Surrogate-model predictions

crystalline InGaZnO4, with Ga and Zn ordered in rows, 1NN complex of Sc at a site normally held by In with a single Re atom replacing Ga; surrogate HSE06; binding energy evaluated at the conduction band's bottom 0.08 eV
ZrO2 (space group P21/c), migration of interstitial sodium, monoclinic, charge +1; ML-estimated HSE06; long-range migration barrier 2.32 eV
monoclinic HfO2 (space group P21/c), interstitial Cu next to interstitial Li; ML-HSE06 (remark: shallow levels aren't counted); transition level for 0/-2 relative to the VBM 5.6 eV
ZnSe (space group F-43m), I on the Se site paired with a Se vacancy in the +1 charge state, zinc-blende; ML-HSE06; migration barrier 2.39 eV
zinc-blende GaAs, first-neighbour pair formed by a single Zr atom replacing Ga and Se on the As sublattice; ML-estimated HSE06; binding energy (Fermi level at mid-gap) -0.33 eV
zinc-blende SiGe, Be_Si-V_Ge pair, an ordered alloy; estimated HSE06 (remark: shallow levels aren't counted); transition level for 0/-1 relative to the VBM 0.15 eV
4H-SiC (space group P63mc), interstitial O beside S in place of one Si atom; estimated HSE06 (remark: shallow levels aren't counted); +2/0 ionization level above the VBM 1.19 eV
wurtzite GaN, Se on N's site next to interstitial Ga; ML-estimated HSE06; binding energy for E_F pinned at the valence band's top -1.31 eV
hexagonal La2O3, interstitial N atom adjacent to Ti occupying one La site; estimated HSE06 (remark: shallow levels aren't counted); transition level above valence band (0/-1) 4.01 eV
silicon, interstitial Cr next to the Mg-on-Si substitution; estimated HSE06; association energy for Mg_Si(-2) + Cr_i(+1) → Mg_Si–Cr_i(-1) 1.28 eV
wurtzite ZnO, +2 state of interstitial Si atoms; surrogate r2SCAN; rate-limiting migration barrier 0.99 eV
rutile GeO2, Be_i-Ni_i complex; surrogate HSE06; charge-neutral pair binding energy 0.73 eV
C (space group Fd-3m), complex of phosphorus substituting for carbon and an extra, interstitial chlorine atom; surrogate HSE06; binding energy of the complex formed via P_C(+1) + Cl_i(0) → P_C–Cl_i(+1) 0.03 eV
wurtzite AlN, germanium at an aluminum site paired with lutetium at an aluminum site; estimated HSE06; energy gain upon Ge_Al(+1) + Lu_Al(0) → Ge_Al–Lu_Al(+1) 0.02 eV
alpha-Al2O3 (space group R-3c), rhenium on the aluminum site next to sulfur at an oxygen site; surrogate HSE06 (remark: shallow levels aren't counted); +4/+3 level, VBM-referenced 0.86 eV
β-Si3N4 (space group P63/m), first-neighbour pair formed by a single P atom replacing N and one Mg atom in place of a host Si atom; surrogate HSE06; binding energy (positive if they attract) (Mg_Si(-2) + P_N(0) → Mg_Si–P_N(-2)) -0.2 eV
BeO (space group P63mc), interstitial Cu diffusion, wurtzite, charge -1; ML-r2SCAN; rate-limiting migration barrier 0.69 eV
CuAu-I ordered InGaAs2 (space group P-4m2), substitutional Hf on the Ga sublattice next to a Si_In substitution, an ordered alloy; ML-predicted HSE06; reaction energy gain for Hf_Ga(+1) + Si_In(+1) → Hf_Ga–Si_In(+2) -0.23 eV
rock-salt MgO, B_Mg-Te_O complex; ML-HSE06 (remark: shallow levels aren't counted); transition level above valence band (+5/+3) 0.39 eV
Cu2O (space group Pn-3m), Al migration by the interstitial mechanism, cuprite, charge +3; ML-estimated HSE06; migration barrier 0.74 eV
SiO2 (space group P3221), N migration by the interstitial mechanism, α-quartz, charge +1; estimated r2SCAN; migration barrier 1.48 eV
Co, vacancy-mediated Sr_Co (V_Co partner), hcp; surrogate r2SCAN; long-range migration barrier 1.51 eV
bixbyite Sc2O3, Sr on Sc's site next to interstitial N; estimated HSE06; complex binding energy for total charge -4 -0.39 eV
anatase TiO2, Be_Ti-Br_O complex; surrogate HSE06 (remark: shallow levels aren't counted); energy of the +1/-1 transition below the conduction band bottom 2.21 eV
beta-Ga2O3 (space group C2/m), interstitial Ga next to interstitial Ga; ML-predicted HSE06 (remark: shallow levels aren't counted); E_C − ε(+2/0) 0.16 eV
zinc-blende ZnS (space group F-43m), Mg_Zn substitution paired with Na at a Zn site; ML-HSE06; complex binding energy for total charge 0 0.09 eV
Ta (space group Im-3m), C migration by the vacancy mechanism, bcc, on Ta's site, paired with a vacancy of Ta; ML-r2SCAN; kinetic barrier to long-range diffusion 1.35 eV
orthorhombic Si2N2O, Zn in place of one Si atom beside substitutional O on the N sublattice; ML-predicted HSE06; binding energy with the Fermi level at the valence band's top 0.89 eV
rhombohedral LaAlO3, complex of the Mg_Al substitutional defect and substitutional In on the La site at nearest-neighbour separation; ML-HSE06 (remark: shallow levels aren't counted); transition level above valence band (+2/+1) 0.05 eV
molybdenite (MoS2) (space group P63/mmc), Cu at a site normally held by Mo and a single S vacancy on neighbouring sites; ML-HSE06; pair binding energy at total charge 0 1.42 eV
Ni (space group Fm-3m), Hf_Ni + V_Ni complex, fcc; surrogate r2SCAN; migration barrier 1.37 eV
BN (space group F-43m), Al on B's site next to interstitial O; ML-estimated HSE06; binding energy (positive if they attract) (between neutral defects) 0.23 eV